Estimates for ideal, clean interfaces

ThCl4(101) covered by AgGaSe2(110); ML-estimated r²SCAN+rVV10; work of separation 0.29 J/m²
CrN(100) covered by ScAl3(100); ML-estimated r²SCAN+rVV10 (remark: this method failed a lab check: work of separation); work of separation 2.48 J/m²
KZnF3(100) covered by PaAs2(001); ML-estimated r²SCAN+rVV10 (remark: this method failed a lab check: work of separation); work of separation 1.16 J/m²
Pm-3m ErMg(110) on Pnma Ca2GeO4(010); ML-estimated r²SCAN+rVV10 (remark: this method failed a lab check: work of separation); work of separation 1.47 J/m²
LaRh2(100) covered by ThGe(100); ML-estimated r²SCAN+rVV10; work of separation 2.75 J/m²
LaYO3(100) covered by BaNbO3(110); ML-estimated r²SCAN+rVV10 (remark: this method failed a lab check: work of separation); work of separation 2.65 J/m²
P6/mmm LaZn5(10-10) on R-3m KYS2(0001); ML-estimated r²SCAN+rVV10 (remark: this method failed a lab check: work of separation); work of separation 0.35 J/m²
Bi2OS2(001) covered by cubic ZnS(100); ML-estimated r²SCAN+rVV10; work of separation 0.55 J/m²
NbO(110) covered by HfMo2(110); ML-estimated r²SCAN+rVV10; work of separation 3.75 J/m²
Ca2Ge(001) covered by InSbS3(001); ML-estimated r²SCAN+rVV10; work of separation 1.6 J/m²
TaRu(111) covered by Mg(10-11); ML-estimated r²SCAN+rVV10; work of separation 3.22 J/m²
Ba5Nb4O15(0001) covered by rhombohedral Ga2O3(0001); ML-estimated r²SCAN+rVV10; work of separation 1.47 J/m²